Estimated by a model fitted to DFT

{"compound": "Pcca BiGaO3(100) on a Pnna GeAsSe(001) substrate", "method": "surrogate r²SCAN+rVV10", "work of separation per unit area [J m⁻²]": 0.39}